Machine-learning estimates, not calculations

formula	method	remark	separation work [J/m²]
RbHoS₂ (0001) [R3̄m] covered by CoGa (111) [Pm3̄m]	ML-estimated r2SCAN+rVV10	this method failed a lab check: work of separation	0.4
I4/mcm Mo2B(001) on Pm-3n W(100)	ML-estimated r2SCAN+rVV10	-	6.4
NbTe₂ (101̄) [C2/m] covered by Mo₂B (101) [I4/mcm]	ML-estimated r2SCAN+rVV10	-	1.9
NbTe₂ (101̄) [C2/m] covered by Cu (100) [Fm3̄m]	ML-estimated r2SCAN+rVV10	-	1.2
ZnCN₂ (110) [I4̄2d] covered by CsPbF₃ (110) [Pm3̄m]	ML-estimated r2SCAN+rVV10	-	0.6
Cs₂PbCl₆ (100) [Fm3̄m] covered by TmMg (100) [Pm3̄m]	ML-estimated r2SCAN+rVV10	this method failed a lab check: work of separation	1.6
Ar (110) [Fm3̄m] covered by Si₂N₂O (110) [Cmc2₁]	ML-estimated r2SCAN+rVV10	-	0.1
Tl (101̄0) [P6₃/mmc] covered by WSi₂ (101) [I4/mmm]	ML-estimated r2SCAN+rVV10	-	1.4